Estimates, from a fitted model

Columns: ML-estimated highest Γ-point phonon frequency [THz]; ML-estimated formation enthalpy [eV/atom]
SnTeO3 = 20.9 -1.39
LuSbO4 = 23.4 -2.67
KAlH2CO5 = 90.2 -2.06
Ba5Zn2W2O13 = 23.7 -2.76
La5C3N = 19.2 -0.65
NaPrSe2 = 5.26 -1.90
Li4HfO4 = 22.1 -2.76
Ag3S4 = 12.8 -0.08
cubic perovskite RbCuF3 = 13.5 -2.40
VNiS3 = 12.8 -0.79
TaGeP = 11.7 -0.63
Pb0.87Sr0.13Se = 2.57 -0.69
V4Ge0.96As0.04S8 = 13.6 -0.98
Ta4CuI6 = 7.27 -0.41
Mn2CoCuW2O10 = 25.9 -1.94
CaMgAs4Si2 = 13.1 -0.52
Ba3CoSb3 = 6.45 -0.93
Ca4KSr3Nb7Cu3O28 = 26.2 -2.85
BeHg2Se3 = 15.5 -0.42
MgMoSe4 = 11.0 -0.69
Ba3Ca4Ge8Te6N10 = 23.2 -0.77
FeBr1.92Cl0.08 = 7.93 -0.85
MgGeP2 = 12.1 -0.41
Ge4Er3Ag4 = 6.89 -0.54
Ce4MnCu6S10 = 10.2 -1.41
Hf3Mg3N = 15.0 -0.56
Cs3Rh2I9 = 6.07 -0.94
BiSe0.94S0.06Br7 (No. 7) = 8.26 -0.40
Hg0.79Cd0.21Se = 5.57 -0.31
Ba2ZnSeO6 = 22.1 -2.18
SnClBr = 7.14 -1.00